Predictions of a model fitted to DFT for possibly hypothetical materials:

1. a-Hf$_{0.33}$Ba$_{0.24}$Sc$_{0.24}$Al$_{0.19}$O$_{1.545}$: ML-DFT-r2SCAN (remark: a learned potential made the glass) static dielectric constant ε$_0$ 15.1
2. Cu2PdGa (F-43m): ML-DFT-HSE06 estimated band gap E$_g$ 0.00 eV
3. CaTl$_2$HfO$_6$ (#146): ML-DFT-r2SCAN (remark: without LO-TO splitting) top zone-centre optical mode 615 cm⁻¹
4. NaSr$_4$AgSb$_2$Se$_2$ (#59): ML-DFT-HSE06 estimated band gap E$_g$ 1.02 eV
5. Tl2Ti2O7 (C2/m): ML-DFT-r2SCAN direction-averaged phonon thermal conductivity of the isotopically pure crystal at 300 K from the Boltzmann transport equation with r2SCAN 3.12 W/m-K
6. Mg$_3$Ga$_2$N$_4$ (#164): ML-DFT-HSE06 ion-clamped dielectric constant 5.24
7. fcc Pd, dilute limit of Si doping: ML-DFT-r2SCAN dissolution energy from the elemental solute -1.83 eV
8. SrTeO$_4$ (#88): ML-DFT-r2SCAN formation energy from the elements -1.90 eV/atom